## Si0.77Al0.15Hf0.08O1.757N0.112 glass
ML-r²SCAN results
remark: a learned potential made the glass
formation energy: -2.82 eV/atom

## Ga5As21S74 glass (at.%)
ML-r2SCAN+D3 results
remark: a learned potential made the glass
formation energy: -0.05 eV/atom

## amorphous Si29As13Se58
ML-r2SCAN+D3 results
remark: a learned potential made the glass
formation energy: -0.30 eV/atom

## Ge30As35Te24Se11 glass (at.%)
ML-r2SCAN+D3 results
remark: a learned potential made the glass
formation energy: 0.06 eV/atom

## Ga6Ge11Sb59S24 glass (at.%)
ML-r2SCAN+D3 results
remark: a learned potential made the glass
formation energy: -0.10 eV/atom

## Ge20Si9Se41S30 glass (at.%)
ML-r2SCAN+D3 results
remark: a learned potential made the glass
formation energy: -0.27 eV/atom

## (SiO2)0.693(Sc2O3)0.136(MgO)0.17 glass
ML-r²SCAN results
remark: a learned potential made the glass
formation energy: -3.09 eV/atom

## (Al2O3)0.389(SiO2)0.389(SrO)0.222 glass
ML-r²SCAN results
remark: a learned potential made the glass
formation energy: -3.13 eV/atom

## Si21.8Sc8.7Al4Y1.8O59.8N3.8 glass
ML-r²SCAN results
remark: a learned potential made the glass
formation energy: -3.02 eV/atom

## amorphous Ge13Te80Se7
ML-r2SCAN+D3 results
remark: a learned potential made the glass
formation energy: 0.08 eV/atom

## Sb48Se52 glass (at.%)
ML-r2SCAN+D3 results
remark: a learned potential made the glass
formation energy: -0.14 eV/atom

## Si0.69Al0.19Y0.12O1.71N0.09 glass
ML-r²SCAN results
remark: a learned potential made the glass
formation energy: -2.93 eV/atom

## amorphous As24Ge9Se67
ML-r2SCAN+D3 results
remark: a learned potential made the glass
formation energy: -0.06 eV/atom

## Ge32Sb21Se47 glass (at.%)
ML-r2SCAN+D3 results
remark: a learned potential made the glass
formation energy: -0.09 eV/atom

## amorphous Si81Sc19 oxide
ML-r²SCAN results
remark: a learned potential made the glass
formation energy: -3.03 eV/atom

## Ga38Ge15Si25Te22 glass (at.%)
ML-r2SCAN+D3 results
remark: a learned potential made the glass
formation energy: -0.17 eV/atom

## amorphous Ga18Te54Se28
ML-r2SCAN+D3 results
remark: a learned potential made the glass
formation energy: -0.16 eV/atom

## Ge15As4Se74S7 glass (at.%)
ML-r2SCAN+D3 results
remark: a learned potential made the glass
formation energy: -0.05 eV/atom

## Si0.54Ta0.24La0.17Ti0.05O1.148N0.591 glass
ML-r²SCAN results
remark: a learned potential made the glass
formation energy: -2.38 eV/atom

## (SiO2)0.523(MgO)0.341(Al2O3)0.136 glass
ML-r²SCAN results
remark: a learned potential made the glass
formation energy: -2.97 eV/atom

## amorphous Mg57Si33La10 oxide
ML-r²SCAN results
remark: a learned potential made the glass
formation energy: -3.03 eV/atom

## Si0.79Sc0.16Ti0.05O1.021N0.599 glass
ML-r²SCAN results
remark: a learned potential made the glass
formation energy: -2.27 eV/atom

## amorphous As48La29Al23 oxide
ML-r²SCAN results
remark: a learned potential made the glass
formation energy: -2.74 eV/atom

## Ga5Ge12Se83 glass (at.%)
ML-r2SCAN+D3 results
remark: a learned potential made the glass
formation energy: -0.09 eV/atom

## amorphous Si18Se59Te23
ML-r2SCAN+D3 results
remark: a learned potential made the glass
formation energy: -0.17 eV/atom

## Si0.78Ta0.22O1.055N0.703 glass
ML-r²SCAN results
remark: a learned potential made the glass
formation energy: -2.06 eV/atom

## amorphous Sb20Si9Te48Se23
ML-r2SCAN+D3 results
remark: a learned potential made the glass
formation energy: -0.07 eV/atom

## Si31As13Sb10Te37Se9 glass (at.%)
ML-r2SCAN+D3 results
remark: a learned potential made the glass
formation energy: 0.01 eV/atom

## amorphous Si37Y36Al27 oxynitride with 12% N
ML-r²SCAN results
remark: a learned potential made the glass
formation energy: -3.06 eV/atom

## (Sc2O3)0.378(SiO2)0.519(Al2O3)0.104 glass
ML-r²SCAN results
remark: a learned potential made the glass
formation energy: -3.31 eV/atom

## Ga26Ni9S65 glass (at.%)
ML-r2SCAN+D3 results
remark: a learned potential made the glass
formation energy: -0.56 eV/atom

## Si0.73Al0.18Sr0.09O1.301N0.346 glass
ML-r²SCAN results
remark: a learned potential made the glass
formation energy: -2.55 eV/atom